# Properties predicted by machine learning for real and hypothetical materials (not first-principles results)

Calculations on Lu₆Zr₂Ir₁₂Pt₃Au (space group No. 164) with ML-DFT-r2SCAN yield a Drude plasma frequency of 3.44 eV.
Calculations on SbWCr₄ (space group No. 216) with ML-DFT-r2SCAN yield a Drude plasma frequency of 4.07 eV.
With ML-DFT-r2SCAN, we obtain for NbCuAl (space group No. 65) a Drude plasma frequency of 4.05 eV.
Calculations on Ca₂Al₇Zn₈Ga₂Ag₇ (space group No. 115) with ML-DFT-r2SCAN yield a Drude plasma frequency of 5.77 eV.
With ML-r2SCAN+U, we obtain for CrRhO4 (space group P-31m) a Drude plasma frequency of 2.12 eV.
With ML-DFT-r2SCAN, we obtain for SrAl₅ (space group No. 191) a Drude plasma frequency of 6.39 eV.
Calculations on Sc₂Rh₉In (space group No. 18) with ML-DFT-r2SCAN yield a Drude plasma frequency of 3.74 eV.
Calculations on W2CuPt (space group Pmm2) with ML-DFT-r2SCAN yield a Drude plasma frequency of 5.31 eV.
With ML-DFT-r2SCAN, we obtain for LaNiPb (space group Pnma) a Drude plasma frequency of 2.57 eV.
Calculations on Se₇Nb₉Sb₉ (space group No. 2) with ML-PBEsol, from the Fermi surface yield an average Drude plasma frequency of 1.65 eV.
Calculations on LaCoGe₂ (space group No. 63) with ML-r2SCAN, from the Fermi surface yield an average Drude plasma frequency of 3.25 eV.
With ML-r2SCAN, from the Fermi surface, we obtain for MgCo₂N₂ (space group No. 164) an average Drude plasma frequency of 2.49 eV.
Calculations on ScFe4Ru12 (space group Im-3) with ML-DFT-r2SCAN yield a Drude plasma frequency of 2.86 eV.
Calculations on Zr₉NbGa₃Ir₆ (space group No. 63) with ML-DFT-r2SCAN yield a Drude plasma frequency of 2.56 eV.
Calculations on Ca2CuIn (space group I4/mmm) with ML-DFT-r2SCAN yield a Drude plasma frequency of 4.83 eV.
With ML-DFT-r2SCAN, we obtain for YSiAl (space group No. 189) a Drude plasma frequency of 2.60 eV.
Calculations on V₃Ni₂Sn₁₆Au₆ (space group No. 2) with ML-DFT-r2SCAN yield a Drude plasma frequency of 2.57 eV.
Calculations on CaHfGa₂Al₄ (space group No. 123) with ML-DFT-r2SCAN yield an unscreened plasma frequency ω_p from the r²SCAN functional of 5.09 eV.
Calculations on Li₂IrH₃ (space group No. 71) with ML-DFT-r2SCAN yield a Drude plasma frequency of 5.00 eV.
With ML-DFT-r2SCAN, we obtain for Y2IrSb (space group Amm2) a Drude plasma frequency of 2.32 eV.
Calculations on BaRaZr₃Co₇ (space group No. 166) with ML-DFT-r2SCAN yield a Drude plasma frequency of 2.08 eV.
With ML-DFT-r2SCAN, we obtain for Zr₅FeMg₃ (space group No. 193) a Drude plasma frequency of 2.28 eV.
Calculations on Na₃MgCo₈ (space group No. 160) with ML-DFT-r2SCAN yield a Drude plasma frequency of 4.54 eV.
Calculations on W₃Ge₂O (space group No. 12) with ML-r2SCAN, from the Fermi surface yield an average Drude plasma frequency of 2.90 eV.
With ML-DFT-r2SCAN, we obtain for MgNb₃Zn₁₅Ni₂ (space group No. 123) a Drude plasma frequency of 3.58 eV.
Calculations on IrPtBe₂ (space group No. 225) with ML-r2SCAN, from the Fermi surface yield an average Drude plasma frequency of 7.67 eV.
With ML-DFT-r2SCAN, we obtain for Mg2AgGa3 (space group Pmm2) a Drude plasma frequency of 7.57 eV.
Calculations on BaCdBi₂ (space group No. 139) with ML-DFT-r2SCAN yield a Drude plasma frequency of 3.53 eV.
With ML-DFT-r2SCAN, we obtain for Mo₃Co₃SiP₂ (space group No. 189) a Drude plasma frequency of 2.25 eV.
With ML-DFT-r2SCAN, we obtain for Y2AgMg6Ge4 (space group R-3m) a Drude plasma frequency of 3.19 eV.
Calculations on La8RhPd2 (space group C2/m) with ML-DFT-r2SCAN yield a Drude plasma frequency of 2.26 eV.
With ML-DFT-r2SCAN, we obtain for Y3Mg4 (space group P63/m) a Drude plasma frequency of 2.46 eV.